Estimates for ideal, clean interfaces

With surrogate r2SCAN+rVV10, we obtain for Ba₃SnO (110) (Pm3̄m) on a Li (110) (Im3̄m) substrate a work of separation of 0.6 J/m².
Calculations on PrHg (100) (Pm3̄m) on a Ba₂Nb₅O₉ (001) (P4/mmm) substrate with surrogate r2SCAN+rVV10 yield a work of separation of 1.94 J/m².
Calculations on PbSe (110) (Fm3̄m) on a SrS (100) (Fm3̄m) substrate with surrogate r2SCAN+rVV10 yield a work of separation of 0.47 J/m².
With surrogate r2SCAN+rVV10, we obtain for BeF₂ (101̄1) (P3₁21) on a PbTe (110) (Fm3̄m) substrate a work of separation of 0.57 J/m².
With surrogate r2SCAN+rVV10, we obtain for Fd-3m LuIr2(110) on Fd-3m C(100) (remark: this method failed a lab check: work of separation) a work of separation of 3.96 J/m².
Calculations on ErAs (100) (Fm3̄m) on a LaOS (201) (Cmce) substrate with surrogate r2SCAN+rVV10 (remark: this method failed a lab check: work of separation) yield a work of separation of 1.13 J/m².
With surrogate r2SCAN+rVV10, we obtain for MgGeAs₂ (001) (I4̄2d) on a PbSe (100) (Fm3̄m) substrate a work of separation of 0.63 J/m².
Calculations on PtGe₂ (101) (Pnnm) on a Ti₃AlN (100) (Pm3̄m) substrate with surrogate r2SCAN+rVV10 yield a work of separation of 2.96 J/m².
With surrogate r2SCAN+rVV10, we obtain for Fddd TiSi2(111) on Fm-3m Ag(100) a work of separation of 1.84 J/m².
Calculations on Pm-3n Nb3Pt(100) on I-4 ZnAl2Te4(100) with surrogate r2SCAN+rVV10 (remark: this method failed a lab check: work of separation) yield a work of separation of 2.08 J/m².
Calculations on PdGa (110) (P2₁3) on a RuIn₃ (001) (P4₂/mnm) substrate with surrogate r2SCAN+rVV10 (remark: this method failed a lab check: work of separation) yield a work of separation of 2.44 J/m².
With surrogate r2SCAN+rVV10, we obtain for MoTe₂ (001) (P2₁/m) on a NdHg (111) (Pm3̄m) substrate a work of separation of 1.3 J/m².
Calculations on TbMg (110) (Pm3̄m) on a TiTc (110) (Pm3̄m) substrate with surrogate r2SCAN+rVV10 yield a work of separation of 2.96 J/m².
Calculations on MnSb (101̄1) (P6₃/mmc) on a Ni (111) (Fm3̄m) substrate with surrogate r2SCAN+rVV10 yield a work of separation of 3.05 J/m².
With surrogate r2SCAN+rVV10, we obtain for SiTe₂ (0001) (P3̄m1) on a HfO₂ (101̄) (P2₁/c) substrate (remark: this method failed a lab check: work of separation) a work of separation of 0.45 J/m².
With surrogate r2SCAN+rVV10, we obtain for ZnTe (110) (F4̄3m) on a RuAs₂ (101) (Pnnm) substrate a work of separation of 0.96 J/m².
Calculations on Tl (0001)/polar orthorhombic hafnia-structured HfO₂ (110) with surrogate r2SCAN+rVV10 (remark: this method failed a lab check: a work of adhesion's change between two substrates) yield a work of separation of 0.77 J/m².
With surrogate r2SCAN+rVV10, we obtain for Ir₂P (110) (Fm3̄m) on a Cu (100) (Fm3̄m) substrate a work of separation of 3.27 J/m².
Calculations on TmIn₃ (100) (Pm3̄m) on a KBr (100) (Fm3̄m) substrate with surrogate r2SCAN+rVV10 (remark: this method failed a lab check: work of separation) yield a work of separation of 0.58 J/m².
Calculations on Au (110) (Fm3̄m) on a GeTe (111) (Fm3̄m) substrate with surrogate r2SCAN+rVV10 (remark: this method failed a lab check: work of separation) yield a work of separation of 1.25 J/m².
Calculations on Pt (001)/LiYF₄ (112) with surrogate r2SCAN+rVV10 (remark: this method failed a lab check: a work of adhesion's change between two substrates) yield a work of separation of 0.51 J/m².
With surrogate r2SCAN+rVV10, we obtain for I4/mmm TiH2(101) on Fm-3m Al(111) a work of separation of 1.76 J/m².
With surrogate r2SCAN+rVV10, we obtain for Pt₂Si (101) (I4/mmm) on a Ni₃Ge (110) (Pm3̄m) substrate a work of separation of 4.08 J/m².
With surrogate r2SCAN+rVV10, we obtain for Na (110)/SrF₂ (110) (remark: this method failed a lab check: a work of adhesion's change between two substrates) a work of separation of 0.46 J/m².